compound, space group, method, remark, minimal lattice thermal conductivity (k_min) [W/m-K]
Sr6PdZn, #139, ML-r2SCAN, "probably metallic, and in good metals electrons carry most of the heat", 0.303
YTlGaCu4Pd, #160, ML-r2SCAN, "probably metallic, and in good metals electrons carry most of the heat", 0.677
Dy2Pd2Ga, Immm, ML-r2SCAN, "probably metallic, and in good metals electrons carry most of the heat", 0.561
CaGeP2, #115, ML-r2SCAN, "probably metallic, and in good metals electrons carry most of the heat", 0.643
Sr2BiCoO6, #87, ML-r2SCAN+U, -, 1.17
Ta2Pd9Zn, #123, ML-r2SCAN, "probably metallic, and in good metals electrons carry most of the heat", 0.95
Sr2CuAgAs2, #187, ML-r2SCAN, -, 0.641
FeVS2, #115, ML-r2SCAN+rVV10, "probably metallic, and in good metals electrons carry most of the heat", 0.740